Estimates, from a fitted model

# ML-estimated band gap [eV]
KSbCd: 0.33
SnLaLiS4: 2.5
Ti4Ba2O9F2: 3.2
Tl0.1Ag0.9AlSe2: 2.5
CaRbSiO3F: 7.1
In0.9Ga0.08Sb0.92P0.1: 0.29
BiDyTe2O9: 3.1
cadmium germanium nitride (CdGeN2) (space group No. 33): 2.2
Ba0.1Sr0.9Te: 3.4
Dy3TlGeO7: 3.8
AgNb3Se2O12: 3.0
Si0.95Sn0.05S2: 3.3
EuSiO3: 2.7
NaAs4ClO6 (space group No. 191): 3.9
AlOBr0.7F0.3: 6.4
EuKO2 (space group No. 166): 3.5
Ba2HfSe4: 1.3
V4.95Co0.05O9: 0.50
VLi4H7O8: 4.4
SmCsSiSe4 (space group No. 19): 2.6
La0.08Ni0.85Se4V1.92: 0.31
In0.67Ga0.33P: 1.7
Cu2IrO4: 0.69
Hf7.91Bi18.09S38: 1.1